Estimates for ideal, clean interfaces

{"compound": "ZrGe (001)/SrTl (100)", "method": "ML-predicted r2SCAN+rVV10", "work of separation [J m-2]": 1.52}
{"compound": "P-3m1 Cs2PtC2(10-10) on F-43m SiGe(110)", "method": "ML-predicted r2SCAN+rVV10", "work of separation [J m-2]": 0.49}
{"compound": "P-6m2 MoP(0001) on Pmmn Cu3Al(001)", "method": "ML-predicted r2SCAN+rVV10", "work of separation [J m-2]": 3.94}
{"compound": "Zr₃Al₃C₅ (0001)/Pt₂Si (101)", "method": "ML-predicted r2SCAN+rVV10", "work of separation [J m-2]": 3.09}
{"compound": "Fm-3m MgS(100) on P42/mnm SnO2(110)", "method": "ML-predicted r2SCAN+rVV10", "work of separation [J m-2]": 0.82}
{"compound": "LaCu₂ (101̄1)/Pd₂Ge (101̄0)", "method": "ML-predicted r2SCAN+rVV10", "work of separation [J m-2]": 2.59}
{"compound": "TiAl₃ (112)/SrSn (001)", "method": "ML-predicted r2SCAN+rVV10", "work of separation [J m-2]": 1.3}
{"compound": "Fm-3m Al(100) on Pbam PbZrO3(011)", "method": "ML-predicted r2SCAN+rVV10", "remark": "this method failed a lab check: work of separation", "work of separation [J m-2]": 1.46}
{"compound": "HfMo₂ (111)/Sr₂Si (100)", "method": "ML-predicted r2SCAN+rVV10", "remark": "this method failed a lab check: work of separation", "work of separation [J m-2]": 2.13}
{"compound": "Pnma Cr3C2(001) on C2/c Y2MoO6(100)", "method": "ML-predicted r2SCAN+rVV10", "remark": "this method failed a lab check: work of separation", "work of separation [J m-2]": 2.29}
{"compound": "Hf₃Te₂ (001)/CoB (110)", "method": "ML-predicted r2SCAN+rVV10", "work of separation [J m-2]": 0.89}
{"compound": "Mg (0001)/ReO₃ (110) interface", "method": "ML-predicted r2SCAN+rVV10", "remark": "this method has passed no lab check, and failed one on pairs that react", "work of separation [J m-2]": 2.16}
{"compound": "I4/mcm Ta2B(211) on I4/mmm Ba2SnO4(001)", "method": "ML-predicted r2SCAN+rVV10", "remark": "this method failed a lab check: work of separation", "work of separation [J m-2]": 1.28}
{"compound": "LaCu₂ (101̄0)/Ta (100)", "method": "ML-predicted r2SCAN+rVV10", "work of separation [J m-2]": 3.87}
{"compound": "FeNi (101)/ZrGe₂ (021)", "method": "ML-predicted r2SCAN+rVV10", "work of separation [J m-2]": 2.82}
{"compound": "Cu (100)/rhombohedral LaAlO₃ (101̄4)", "method": "ML-predicted r2SCAN+rVV10", "remark": "this method failed a lab check: work of separation", "work of separation [J m-2]": 1.14}